Machine-learning estimates, not calculations

When I4/mcm W5Si3(100) on Pm-3m MgAg(110) is calculated with ML-estimated r2SCAN+rVV10, the work of separation is 2.14 J m⁻². When Cu(001)/MnP-structured NiSi(210) is calculated with ML-estimated r2SCAN+rVV10 (remark: this method has passed no lab check, and failed one on pairs that react), the work of separation is 3.04 J m⁻². When hexagonal Tl(10-10) on top of monoclinic TaSb2(001) is calculated with ML-estimated r2SCAN+rVV10, the work of separation is 1.51 J m⁻². We ran ML-estimated r2SCAN+rVV10 on Fm-3m NdN(100) on Pnma NaMgF3(101) and found that its work of separation is 1.41 J m⁻². We ran ML-estimated r2SCAN+rVV10 on Fd-3m ScNi2(111) on P63mc BeO(11-20) (remark: this method failed a lab check: work of separation) and found that its work of separation is 1.14 J m⁻². When Cmcm Hf3AlN(010) on P-31m BaSb2O6(11-20) is calculated with ML-estimated r2SCAN+rVV10 (remark: this method failed a lab check: work of separation), the work of separation is 4.21 J m⁻². When Fm-3m TiN(100) on R-3m B6O(10-11) is calculated with ML-estimated r2SCAN+rVV10 (remark: this method failed a lab check: work of separation), the work of separation is 2.17 J m⁻². When cubic NiAl(110) on top of cubic ScPt3(110) is calculated with ML-estimated r2SCAN+rVV10, the work of separation is 4.47 J m⁻². We ran ML-estimated r2SCAN+rVV10 on R-3c Ni3C(10-14) on Pm-3m Ni3Si(100) and found that its work of separation is 4.42 J m⁻². We ran ML-estimated r2SCAN+rVV10 on Au(001)/delafossite-structured PtCoO2(11−20) (remark: this method has passed no lab check, and failed one on pairs that react) and found that its work of separation is 1.88 J m⁻². When cubic TiN(100) on top of cubic SrTl(111) is calculated with ML-estimated r2SCAN+rVV10, the work of separation is 0.96 J m⁻². We ran ML-estimated r2SCAN+rVV10 on orthorhombic Ta5B6(010) on top of orthorhombic Ba2ZnBi2(010) (remark: this method failed a lab check: work of separation) and found that its work of separation is 1.53 J m⁻². When P-6m2 TaN(11-20) on P4/mmm MnPt(110) is calculated with ML-estimated r2SCAN+rVV10, the work of separation is 3.53 J m⁻². We ran ML-estimated r2SCAN+rVV10 on cubic MgAu(110) on top of cubic GaSb(110) (remark: this method failed a lab check: work of separation) and found that its work of separation is 0.98 J m⁻². We ran ML-estimated r2SCAN+rVV10 on hexagonal Zr(0001) on top of cubic ThRh3(111) and found that its work of separation is 4.4 J m⁻². We ran ML-estimated r2SCAN+rVV10 on rhombohedral Ni3C(10-14) on top of tetragonal MoSi2(001) and found that its work of separation is 4.68 J m⁻².